Machine-learning estimates, not calculations

Calculations on orthorhombic Ag2BaSnS4(010) on hexagonal MnTe(0001) with ML-estimated r²SCAN+rVV10 yield a work of separation of 1.06 J/m².
Calculations on cubic RuAl(100) on D019 Ti3Al(10-10) with ML-estimated r²SCAN+rVV10 yield a work of separation of 6.41 J/m².
Calculations on hexagonal AlB2(10-12) on tetragonal Y2BiO2(001) with ML-estimated r²SCAN+rVV10 yield a work of separation of 2.61 J/m².
With ML-estimated r²SCAN+rVV10, we obtain for Fm-3m Li2Te(110) on Fm-3m CdF2(110) a work of separation of 1.15 J/m².
With ML-estimated r²SCAN+rVV10, we obtain for Pm-3m Sc3InN(110) on I41/amd Sn(100) a work of separation of 1.94 J/m².
Calculations on P4/nmm ZrSiS(001) on Pm-3m HfIr3(100) with ML-estimated r²SCAN+rVV10 yield a work of separation of 2.49 J/m².
Calculations on I4/mmm Ba2ZnN2(110) on P-4m2 AlInAs2(100) [zincblende (110)] with ML-estimated r²SCAN+rVV10 yield a work of separation of 1.29 J/m².
With ML-estimated r²SCAN+rVV10, we obtain for hexagonal InGaO3(0001) on hexagonal perovskite Ba5Nb4O15(0001) a work of separation of 0.58 J/m².
With ML-estimated r²SCAN+rVV10, we obtain for hexagonal TiB2(0001) on trigonal MgCl2(0001) (remark: this method failed a lab check: work of separation) a work of separation of 0.35 J/m².
With ML-estimated r²SCAN+rVV10, we obtain for P21/m ZrTe3(001) on P63/m Ti3Se4(10-10) a work of separation of 0.96 J/m².
Calculations on Co(0001) on W2B(101) (CuAl2 structure) with ML-estimated r²SCAN+rVV10 (remark: this method has passed no lab check, and failed one on pairs that react) yield a work of separation of 5.01 J/m².
Calculations on tetragonal Hf3Si2(110) on cubic V3Sb(110) with ML-estimated r²SCAN+rVV10 yield a work of separation of 5.13 J/m².
Calculations on hexagonal Ti(0001) on tetragonal ZrSiSe(001) with ML-estimated r²SCAN+rVV10 yield a work of separation of 2.61 J/m².
With ML-estimated r²SCAN+rVV10, we obtain for cubic LaZn(100) on zinc-blende BN(110) (remark: this method failed a lab check: work of separation) a work of separation of 1.76 J/m².
Calculations on face-centered cubic Pt(111) on TiSi2(010) [Cmcm] with ML-estimated r²SCAN+rVV10 yield a work of separation of 4.93 J/m².
With ML-estimated r²SCAN+rVV10, we obtain for Tl(0001) on LaScO3(100) (orthorhombic perovskite structure) (remark: this method failed a lab check: a work of adhesion's change between two substrates) a work of separation of 0.63 J/m².